amorphous Cu44Sc26Si18B12 oxide by ML-r2SCAN+rVV10 (remark: a learned potential made the glass) => density ρ 3.95 g/cm³
amorphous Ga13Te84Se3 by ML-r2SCAN+rVV10 (remark: a learned potential made the glass) => density ρ 5.57 g/cm³
amorphous Si0.69Al0.31O1.658N0.125 by ML-r2SCAN+rVV10 (remark: a learned potential made the glass) => density ρ 2.47 g/cm³
amorphous Zn52Sn44Cu4 oxide by ML-r2SCAN+rVV10 (remark: a learned potential made the glass) => density ρ 6.21 g/cm³
amorphous 51.9Ta2O5–27.9WO3–17.1GeO2–3.1B2O3 (mol%) by ML-r2SCAN+rVV10 (remark: a learned potential made the glass) => density ρ 6.50 g/cm³
amorphous 68.4ZnO–16.4In2O3–15.1Al2O3 (mol%) by ML-r2SCAN+rVV10 (remark: a learned potential made the glass) => density ρ 5.36 g/cm³
amorphous 85.1ZrO2–14.9Ta2O5 (mol%) by ML-r2SCAN+rVV10 (remark: a learned potential made the glass) => density ρ 6.29 g/cm³
amorphous Ti61La24Ge15 oxide by ML-r2SCAN+rVV10 (remark: a learned potential made the glass) => density ρ 4.69 g/cm³